Surrogate-model predictions

Q: What does surrogate r2SCAN+rVV10 give for a Nb(110) coating on TiC(001) (rock salt structure) (remark: this method has passed no lab check, and failed one on pairs that react)?
A: The ideal work of separation is 3.76 J/m².

Q: What does surrogate r2SCAN+rVV10 give for tetragonal Ni₂B(110) covered by hexagonal Ta₄AlC₃(0001)?
A: The ideal work of separation is 5.03 J/m².

Task: estimate the surrogate r2SCAN+rVV10 result for L12 Ni₃Si(100) covered by CsCl-type SmRh(111).
Answer: ideal work of separation 3.75 J/m²

Task: estimate the surrogate r2SCAN+rVV10 result for tetragonal Sr₂Nb₅O₉(001) covered by tetragonal MnAl(001).
Answer: ideal work of separation 1.82 J/m²